Estimates for ideal, clean interfaces

| Crystal | Method | Remark | Result |
|---|---|---|---|
| SiO₂(100) [I-42d] deposited on half-Heusler TmNiSb(110) | ML-predicted r2SCAN+rVV10 | - | work of interfacial separation 2.15 J m-2 |
| cubic MgAg(100) deposited on cubic CoSi₂(110) | ML-predicted r2SCAN+rVV10 | - | work of interfacial separation 2.25 J m-2 |
| P63/mmc Cr2AlC(0001) on Fddd TiSi2(001) | ML-predicted r2SCAN+rVV10 | - | work of interfacial separation 5.43 J m-2 |
| Pm-3m YPt3(100) on Pca21 PtGeSe(010) | ML-predicted r2SCAN+rVV10 | this method failed a lab check: work of separation | work of interfacial separation 2.3 J m-2 |
| orthorhombic CaTi₂O₄(021) deposited on hexagonal Co(0001) | ML-predicted r2SCAN+rVV10 | - | work of interfacial separation 3.48 J m-2 |
| bcc Nb(110) deposited on marcasite-type NiSb₂(010) | ML-predicted r2SCAN+rVV10 | - | work of interfacial separation 2.48 J m-2 |
| Pnma Fe3C(110) on P63/mmc Mg(10-10) | ML-predicted r2SCAN+rVV10 | - | work of interfacial separation 1.93 J m-2 |
| Fm-3m HfC(100) on Fm-3m GeTe(110) | ML-predicted r2SCAN+rVV10 | this method failed a lab check: work of separation | work of interfacial separation 1.05 J m-2 |
| bcc V(100) deposited on monoclinic Co₂Al₉(001) | ML-predicted r2SCAN+rVV10 | - | work of interfacial separation 4.42 J m-2 |
| tetragonal TiAl₃(001) deposited on tetragonal CdZnTe₂(001) [zincblende (100)] | ML-predicted r2SCAN+rVV10 | this method failed a lab check: work of separation | work of interfacial separation 1.52 J m-2 |
| Ba(110) on Pd-terminated PdCoO₂(0001) (delafossite structure) | ML-predicted r2SCAN+rVV10 | this method has passed no lab check, and failed one on pairs that react | work of separation (WoS) 2.94 J m-2 |
| I41/amd TiO2(101) on Cmcm NaAlF4(010) | ML-predicted r2SCAN+rVV10 | - | work of interfacial separation 0.45 J m-2 |
| Ti(0001) on Ni₂B(101) (CuAl2 structure) | ML-predicted r2SCAN+rVV10 | this method has passed no lab check, and failed one on pairs that react | work of separation (WoS) 5.33 J m-2 |
| cubic LiCl(100) deposited on orthorhombic Y₃TaO₇(010) | ML-predicted r2SCAN+rVV10 | - | work of interfacial separation 0.7 J m-2 |
| cubic YZn(100) deposited on fcc Rh(100) | ML-predicted r2SCAN+rVV10 | - | work of interfacial separation 4.5 J m-2 |
| I4/mcm Ni2B(101) on I4/mcm Zr2Si(101) | ML-predicted r2SCAN+rVV10 | - | work of interfacial separation 4.16 J m-2 |
| fcc Al(100) deposited on rhombohedral ZnSnF₆(11-20) | ML-predicted r2SCAN+rVV10 | this method failed a lab check: work of separation | work of interfacial separation 1.31 J m-2 |
| tetragonal TiAl₃(112) deposited on cubic LiBr(110) | ML-predicted r2SCAN+rVV10 | this method failed a lab check: work of separation | work of interfacial separation 0.44 J m-2 |
| CsCl-type TbZn(100) deposited on C49 ZrSi₂(001) | ML-predicted r2SCAN+rVV10 | - | work of interfacial separation 2.89 J m-2 |
| tetragonal SnO₂(110) deposited on orthorhombic Ca₂Si(100) | ML-predicted r2SCAN+rVV10 | - | work of interfacial separation 1.82 J m-2 |
| trigonal Ac₂O₃(0001) deposited on orthorhombic NaAlF₄(010) | ML-predicted r2SCAN+rVV10 | - | work of interfacial separation 0.82 J m-2 |
| rhombohedral Ni₃S₂(21-31) deposited on tetragonal Mo₃B₂(201) | ML-predicted r2SCAN+rVV10 | - | work of interfacial separation 2.58 J m-2 |
| Ta(110) on Ta₂O₅(111) (B-type pentoxide structure) | ML-predicted r2SCAN+rVV10 | this method failed a lab check: a work of adhesion's change between two substrates | work of separation (WoS) 2.27 J m-2 |
| cubic BAs(110) deposited on orthorhombic Cs₂P₃(001) | ML-predicted r2SCAN+rVV10 | - | work of interfacial separation 0.3 J m-2 |
| tetragonal Ti₂N(110) deposited on cubic BaS(100) | ML-predicted r2SCAN+rVV10 | this method failed a lab check: work of separation | work of interfacial separation 1.26 J m-2 |
| P213 PtAl(100) on Fm-3m Ir(110) | ML-predicted r2SCAN+rVV10 | - | work of interfacial separation 3.89 J m-2 |
| cubic SiGe(110) deposited on tetragonal ZnSiAs₂(110) | ML-predicted r2SCAN+rVV10 | - | work of interfacial separation 2.35 J m-2 |
| cubic ScAuSn(100) deposited on half-Heusler TaRuSb(100) | ML-predicted r2SCAN+rVV10 | - | work of interfacial separation 3.69 J m-2 |
| I4/m Ti4O5(101) on F-43m GaP(111)B | ML-predicted r2SCAN+rVV10 | this method failed a lab check: work of separation | work of interfacial separation 2.87 J m-2 |
| orthorhombic SrNbO₃(010) deposited on cubic LaMg(100) | ML-predicted r2SCAN+rVV10 | - | work of interfacial separation 2.88 J m-2 |
| cubic HoTl(110) deposited on hexagonal WC(10-10) | ML-predicted r2SCAN+rVV10 | - | work of interfacial separation 3.2 J m-2 |
| fcc Au(111) deposited on tetragonal WSi₂(101) | ML-predicted r2SCAN+rVV10 | - | work of interfacial separation 2.35 J m-2 |